Approximate values: calculated results with some random noise added.

Here the conduction band lineup (TiS3 measured from CaAl4O7) for a film of TiS3 (001) on CaAl4O7 (110) is given by approximate r2SCAN+rVV10 with HSE06 band edges as -3.54 eV.
Approximate DFT-r2SCAN predicts the E_f^vac for diffusion of the Re_{Al}-V_{Al} complex in fcc aluminum (remark: The lowest form has the vacancy as far from the guest as the definition allows, so they may repel, and be kept together only by the definition) to be about 0.7 eV.
With exchange and correlation described by approximate DFT-r2SCAN, the charge-state transition level (0/-) referenced to the VBM for a vacancy of Hf next to interstitial H in monoclinic HfO2 (P21/c) (remark: the host may rearrange around v_Hf–H_i(0)) is about 1.49 eV.
The charge-state transition level (-/2-) referenced to the VBM for F on O's site next to Hf on Y's site in cubic Y2O3 (Ia-3), according to approximate DFT-r2SCAN, is about 4.5 eV.
The binding energy Eb for neutral pair from neutral constituents (positive means attraction) that approximate DFT-HSE06 assigns to the O_{C}–V_{Si} center in 4H-silicon carbide (P63mc) (remark: v_Si can rearrange into a lower defect) is 5.56 eV.
System: P4/nmm WO3(001) on Pna21 CdP2(100); functional: approximate r2SCAN+rVV10 with HSE06 band edges; conduction band lineup (WO3 measured from CdP2): about -2.6 eV.
For the change in the band offsets of Si0.5Ge0.5 relative to Si for C in place of Ge or Si at the interface of Si0.5Ge0.5 on Si(110) (1.19×10¹⁴ per cm²) (remark: the alloy is an ordered stand-in), the approximate DFT-HSE06 value is 0.0 eV.
For a system consisting of the V_{Sn}–V_{Sn} center in α-tin monoxide (remark: the host may rearrange around v_Sn–v_Sn(-2)), the approximate DFT-HSE06 binding energy Eb for neutral pair from neutral constituents (positive means attraction) is about 0.48 eV.
According to approximate DFT-HSE06, the total energy with the impurity replacing Ge in the interior of Ge minus that with it at the main interface site for Bi substituting for Ge at the interface between GaAs and the Ge(110) substrate (sheet concentration of 1.46×10¹⁴ atoms/cm²) equals 0.04 eV.
The approximate DFT-r2SCAN data give the solute-vacancy binding energy (positive when binding is favorable) for diffusion of the Ru_{Au}-V_{Au} complex in fcc gold as 0.0 eV.
Q: What is the approximate DFT-r2SCAN charge-state transition level (2+/0) referenced to the VBM for the N_{O}–Y_{La} center in hexagonal lanthanum oxide (P-3m1) (remark: the host may rearrange around N_O–Y_La(+2))? A: 0.7 eV.
In the approximate r2SCAN with HSE06 band edges description of TiSi2 deposited on Si (001), with Zn segregation (remark: this method failed its lab check), the n-type SBH is about 0.70 eV.
